Machine-learning estimates, not calculations

wurtzite ZnO, aluminum in place of one zinc atom next to a C_O substitution | ML-HSE06 (remark: shallow levels aren't counted) | energy of the +5/+3 transition above the valence band top: 0.1 eV
β-Ga2O3, C replacing an O atom beside Ba substituting for Ga | surrogate HSE06 | binding energy (positive if they attract) (Fermi level at the host's own trapped hole's level): 0.26 eV
BN in F-43m, Nb on B's site next to a vacancy of N | ML-predicted HSE06 | energy released by the reaction Nb_B(+2) + v_N(+1) → Nb_B–v_N(+3): 0.59 eV
3C-SiC, 1NN complex of O substituting for C with S at a site normally held by C | estimated HSE06 | pair binding energy for a Fermi level at the conduction band's bottom: 1 eV